KBaBiWO6 in F-43m, O vacancy
functional: ML-HSE
remark: further charges may be stable
transition level above valence band (+1/0): 2.59 eV

LiMg₂RuH₇ in P6₃/mmc, Ni_{Mg} defect
functional: ML-r2SCAN with HSE06 band edges
remark: further charges may be stable
transition level above valence band (+1/0): 1.50 eV

MgZn₇O₈ in Cm, Fe_{Zn} defect
functional: ML-r2SCAN with HSE06 band edges
remark: further charges may be stable
transition level above valence band (+1/0): 2.35 eV

strontium difluoride (SrF₂) in Fm3̄m, S_{F} defect
functional: ML-DD-RSH-CAM
remark: further charges may be stable
transition level above valence band (+1/0): 5.88 eV

C₉H₇AgN₂ in P2₁, O_{N} defect
functional: ML-DD-RSH-CAM
remark: further charges may be stable
transition level above valence band (+1/0): 2.77 eV

Ra₃Se₂O₉ in P6₃/mmc, v_{Se} defect
functional: ML-r2SCAN with HSE06 band edges
remark: further charges may be stable
transition level above valence band (+1/0): 1.66 eV

In₃GaO₆ in Ia3̄, vanadium atom occupying a Ga lattice site
functional: ML-r2SCAN with HSE06 band edges
remark: further charges may be stable
transition level above valence band (+1/0): 2.30 eV

aluminum orthovanadate (AlVO₄) in P1̄, Va_{V} defect
functional: ML-HSE
remark: further charges may be stable
transition level above valence band (+1/0): 2.45 eV

nickel(IV) oxide (NiO₂) in P3̄m1, U_{Ni} defect
functional: ML-r2SCAN+rVV10 with HSE06 band edges
remark: further charges may be stable
transition level above valence band (+1/0): 2.06 eV

ZnTa2O6 in P42/mnm, Mg on Zn's site
functional: ML-r2SCAN with HSE06 band edges
remark: further charges may be stable
transition level above valence band (+1/0): 0.47 eV

Ga₇SbSe₂₀ in Cm, Sn_{Sb} defect
functional: ML-r2SCAN with HSE06 band edges
remark: further charges may be stable
transition level above valence band (+1/0): 0.52 eV

BiLuO₃ in Pnma, Zr_{Lu} defect
functional: ML-HSE
remark: further charges may be stable
transition level above valence band (+1/0): 3.14 eV

CdSbS₂Cl in Pnma, Te_{Sb} defect
functional: ML-r2SCAN with HSE06 band edges
remark: further charges may be stable
transition level above valence band (+1/0): 1.59 eV

calcium difluoride (CaF₂) in Pnma, O_{F} defect
functional: ML-r2SCAN with HSE06 band edges
remark: further charges may be stable
transition level above valence band (+1/0): 1.88 eV

MgGaF₅ in C222₁, v_{F} defect
functional: ML-r2SCAN with HSE06 band edges
remark: further charges may be stable
transition level above valence band (+1/0): 6.27 eV

Sr₃GaN₃ in P6₃/m, La_{Sr} defect
functional: ML-r2SCAN with HSE06 band edges
remark: further charges may be stable
transition level above valence band (+1/0): 1.39 eV

Mg₂SiGeAs₂N₂ in P3, Si_{Mg} defect
functional: ML-HSE
remark: further charges may be stable
transition level above valence band (+1/0): 1.49 eV

Zr₂MoO₄(AsO₄)₂ in Pbcn, Oᵢ defect
functional: ML-r2SCAN with HSE06 band edges
remark: further charges may be stable
transition level above valence band (+1/0): 1.49 eV

ScTa3N6 in P-42m, N vacancy
functional: ML-r2SCAN with HSE06 band edges
remark: further charges may be stable
transition level above valence band (+1/0): 1.43 eV

Zr₆Sn₂Sb₂S₂O₂₇ in I4/m, Gd_{Sn} defect
functional: ML-r2SCAN+rVV10 with HSE06 band edges
remark: further charges may be stable; 4f levels left out
transition level above valence band (+1/0): 0.69 eV

Gd₄Al₂O₉ in P4̄m2, v_{O} defect
functional: ML-DD-RSH-CAM
remark: further charges may be stable
transition level above valence band (+1/0): 5.46 eV

titania (TiO₂) in P4₂/mnm, Nb_{Ti} defect
functional: ML-r2SCAN with HSE06 band edges
remark: further charges may be stable
transition level above valence band (+1/0): 3.12 eV

dibarium trisilicate (Ba₂Si₃O₈) in P2₁/c, P_{Si} defect
functional: ML-r2SCAN with HSE06 band edges
remark: further charges may be stable
transition level above valence band (+1/0): 4.97 eV

ZnScInSe₃ in Cmcm, Zn_{Sc} defect
functional: ML-HSE
remark: further charges may be stable
transition level above valence band (+1/0): 0.13 eV

Li₂MgBr₄ in Cmmm, Ni_{Mg} defect
functional: ML-HSE
remark: further charges may be stable
transition level above valence band (+1/0): 0.41 eV

SnSiO₃ in P4mm, v_{O} defect
functional: ML-DD-RSH-CAM
remark: further charges may be stable
transition level above valence band (+1/0): 1.87 eV

antimony(V) selenide (Sb₂Se₅) in P4₁2₁2, v_{Sb} defect
functional: ML-r2SCAN with HSE06 band edges
remark: further charges may be stable
transition level above valence band (+1/0): 0.50 eV

C₁₀H₈ClN₃O₂ in P1̄, H_{N} defect
functional: ML-HSE
remark: further charges may be stable
transition level above valence band (+1/0): 0.40 eV

CsZn₂(BO₃)Cl₂ in R32, v_{Cl} defect
functional: ML-HSE
remark: further charges may be stable
transition level above valence band (+1/0): 4.25 eV

Zn3O(SO4)2 in P21/m, Ir on Zn's site
functional: ML-HSE
remark: further charges may be stable
transition level above valence band (+1/0): 2.53 eV

MgCd4S5 in I-4, In on Cd's site
functional: ML-DD-RSH-CAM
remark: further charges may be stable
transition level above valence band (+1/0): 3.21 eV